Calculated results with some random noise added

At the approximate HSE06 level, a nearest-neighbor F_O–F_O pair in cubic Y2O3 [Ia-3] shows a charge-state transition level (-/2-) referenced to the VBM of 5.65 eV.
According to approximate HSE06, a nearest-neighbor Si_Hf–Si_Hf pair in hafnon (HfSiO4) has a charge-state transition level (3+/2+) referenced to the VBM of 0.57 eV.
According to approximate HSE06, a nearest-neighbor V_La–Si_Al pair in rhombohedral LaAlO3 (remark: the host may rearrange around Si_Al–v_La(+1); the host may rearrange around Si_Al–v_La(0)) has a charge-state transition level (+/0) referenced to the VBM of 0.64 eV.
According to approximate HSE06, Al on Sc's site next to Mg on Sc's site in cubic Sc2O3 [Ia-3] has a charge-state transition level (0/-) referenced to the VBM of 0.99 eV.